Surrogate-model predictions

Ge(111) covered by Co$_{2}$B(101) by ML-r2SCAN+rVV10 (remark: this method failed a lab check: work of separation) → W$_{sep}$ 2.68 J/m^2
fluorite-type NiSi$_{2}$(110)/Zn(0001) interface by ML-r2SCAN+rVV10 (remark: this method has passed no lab check, and failed one on pairs that react) → W$_{sep}$ 1.7 J/m^2